single-layer SnO in contact with RhTe2 by ML-r2SCAN+rVV10 with HSE06 band edges (remark: this method failed a lab check) => Schottky barrier height for electrons 2.22 eV
single-layer WS2 in contact with RhTe2 by ML-r2SCAN+rVV10 with HSE06 band edges (remark: this method failed a lab check) => Schottky barrier height for electrons 1.12 eV
single-layer BiOI in contact with HfTe2 by ML-r2SCAN+rVV10 with HSE06 band edges (remark: this method failed a lab check) => Schottky barrier height for electrons 0.05 eV
single-layer SnSe in contact with Pt (110) by ML-r2SCAN+rVV10 with HSE06 band edges (remark: this method failed a lab check) => Schottky barrier height for electrons 0.68 eV
single-layer MoSSe (Se side down) in contact with Mg (10-10) by ML-r2SCAN+rVV10 with HSE06 band edges (remark: this method failed a lab check) => Schottky barrier height for electrons 0.55 eV
single-layer BiOCl in contact with Co (0001) by ML-r2SCAN+rVV10 with HSE06 band edges (remark: this method failed a lab check) => Schottky barrier height for electrons -0.31 eV
single-layer MoSi2N4 in contact with Mo (110) by ML-r2SCAN+rVV10 with HSE06 band edges (remark: this method failed a lab check) => Schottky barrier height for electrons -0.05 eV
single-layer MoS2 in contact with Ta (110) by ML-r2SCAN+rVV10 with HSE06 band edges (remark: this method failed a lab check) => Schottky barrier height for electrons 0.88 eV
single-layer h-BN in contact with CoSi2 (111) by ML-r2SCAN+rVV10 with HSE06 band edges (remark: this method failed a lab check) => Schottky barrier height for electrons 3.82 eV
monolayer SnS2 on Hf(0001) by ML-r2SCAN+rVV10 with HSE06 band edges (remark: this method failed a lab check) => Schottky barrier height for electrons 1.11 eV
single-layer GaS in contact with AuIn2 (111) by ML-r2SCAN+rVV10 with HSE06 band edges (remark: this method failed a lab check) => Schottky barrier height for electrons 0.60 eV
single-layer ZrS2 in contact with TiS2 by ML-r2SCAN+rVV10 with HSE06 band edges (remark: this method failed a lab check) => Schottky barrier height for electrons 0.86 eV
monolayer ZrSe2 on Ag(111) by ML-r2SCAN+rVV10 with HSE06 band edges (remark: this method failed a lab check) => Schottky barrier height for electrons 0.21 eV
single-layer BiOCl in contact with Ir (100) by ML-r2SCAN+rVV10 with HSE06 band edges (remark: this method failed a lab check) => Schottky barrier height for electrons -0.01 eV
single-layer PdS2 in contact with Ti3C2Cl2 by ML-r2SCAN+rVV10 with HSE06 band edges (remark: this method failed a lab check) => Schottky barrier height for electrons 0.64 eV
monolayer MoSi2N4 on Os(0001) by ML-r2SCAN+rVV10 with HSE06 band edges (remark: this method failed a lab check) => Schottky barrier height for electrons 0.99 eV
single-layer GaTe in contact with Rh (111) by ML-r2SCAN+rVV10 with HSE06 band edges (remark: this method failed a lab check) => Schottky barrier height for electrons 0.87 eV
single-layer SnS2 in contact with TaSe2 by ML-r2SCAN+rVV10 with HSE06 band edges (remark: this method failed a lab check) => Schottky barrier height for electrons 0.65 eV
single-layer WSi2N4 in contact with NiSi2 (111) by ML-r2SCAN+rVV10 with HSE06 band edges (remark: this method failed a lab check) => Schottky barrier height for electrons 1.47 eV
single-layer GeS in contact with Co (0001) by ML-r2SCAN+rVV10 with HSE06 band edges (remark: this method failed a lab check) => Schottky barrier height for electrons 1.02 eV
single-layer ZrSe2 in contact with Cu (111) by ML-r2SCAN+rVV10 with HSE06 band edges (remark: this method failed a lab check) => Schottky barrier height for electrons 0.22 eV
monolayer arsenene on CoSi2(111) by ML-r2SCAN+rVV10 with HSE06 band edges (remark: this method failed a lab check) => Schottky barrier height for electrons 0.83 eV
monolayer α-In2Se3 (octahedral In down) on Pd(111) by ML-r2SCAN+rVV10 with HSE06 band edges (remark: this method failed a lab check) => Schottky barrier height for electrons -0.20 eV
monolayer WSSe (S side down) on Au(111) by ML-r2SCAN+rVV10 with HSE06 band edges (remark: this method failed a lab check) => Schottky barrier height for electrons 0.62 eV
single-layer WSSe (Se side down) in contact with ZrC (100) by ML-r2SCAN+rVV10 with HSE06 band edges (remark: this method failed a lab check) => Schottky barrier height for electrons 0.66 eV
single-layer SnS in contact with ZrSiTe by ML-r2SCAN+rVV10 with HSE06 band edges (remark: this method failed a lab check) => Schottky barrier height for electrons 1.72 eV
single-layer PtTe2 in contact with TiTe2 by ML-r2SCAN+rVV10 with HSE06 band edges (remark: this method failed a lab check) => Schottky barrier height for electrons 0.84 eV
single-layer MoSe2 in contact with Ta2Se by ML-r2SCAN+rVV10 with HSE06 band edges (remark: this method failed a lab check) => Schottky barrier height for electrons 0.29 eV
single-layer SnS in contact with Ni (100) by ML-r2SCAN+rVV10 with HSE06 band edges (remark: this method failed a lab check) => Schottky barrier height for electrons 0.69 eV
single-layer SnS in contact with Re (0001) by ML-r2SCAN+rVV10 with HSE06 band edges (remark: this method failed a lab check) => Schottky barrier height for electrons 0.91 eV
single-layer α-In2Se3 (octahedral In down) in contact with Ni (100) by ML-r2SCAN+rVV10 with HSE06 band edges (remark: this method failed a lab check) => Schottky barrier height for electrons 0.02 eV
single-layer MoTe2 in contact with Rh (110) by ML-r2SCAN+rVV10 with HSE06 band edges (remark: this method failed a lab check) => Schottky barrier height for electrons 0.76 eV